Surrogate-model predictions

Within surrogate r²SCAN+rVV10, Cccm SrGa2Te4(010) with a P63/mmc Re(0001) overlayer (remark: this method failed a lab check: work of separation) is found to have an ideal work of separation (W_sep) of 0.97 J/m^2.

P-3m1 Ho2O2Se(0001) with a Pnma Ca2Si(100) overlayer was studied in surrogate r²SCAN+rVV10, where its ideal work of separation (W_sep) equals 0.82 J/m^2.

Within surrogate r²SCAN+rVV10, P-6m2 NbN(10-10) with a Pm-3m TmAu(110) overlayer is found to have an ideal work of separation (W_sep) of 2.62 J/m^2.

Pnma Ir2Si(001) on Pm-3m YAg(100) was studied in surrogate r²SCAN+rVV10, where its ideal work of separation (W_sep) equals 4.31 J/m^2.

Pnma SrCO3(101) with a Fd-3m Ca2Ta2O7(100) overlayer was studied in surrogate r²SCAN+rVV10, where its ideal work of separation (W_sep) equals 0.83 J/m^2.

Immm Nb3B4(001) with a Fm-3m ZrN(100) overlayer was studied in surrogate r²SCAN+rVV10, where its ideal work of separation (W_sep) equals 5.35 J/m^2.

Im-3m Nb(110) with an I-42m V3S(110) overlayer was studied in surrogate r²SCAN+rVV10, where its ideal work of separation (W_sep) equals 3.89 J/m^2.

P63/mmc NiSb(10-10) with a Fm-3m ScS(100) overlayer was studied in surrogate r²SCAN+rVV10, where its ideal work of separation (W_sep) equals 1 J/m^2.

Within surrogate r²SCAN+rVV10, P-3m1 Ni2In3(01-11) on Fm-3m Cu(100) is found to have an ideal work of separation (W_sep) of 2.29 J/m^2.

Within surrogate r²SCAN+rVV10, the Al(001)/WSi2(110) interface (remark: this method has passed no lab check, and failed one on pairs that react) is found to have a separation work of 2.71 J/m^2.

Within surrogate r²SCAN+rVV10, C2/c ZnSiO3(100) with a P63/mmc Nb4AlC3(0001) overlayer (remark: this method failed a lab check: work of separation) is found to have an ideal work of separation (W_sep) of 2.42 J/m^2.

I4/mmm Sr4As2O(001) with an I4/mmm Gd2BiO2(001) overlayer was studied in surrogate r²SCAN+rVV10 (remark: this method failed a lab check: work of separation), where its ideal work of separation (W_sep) equals 1.23 J/m^2.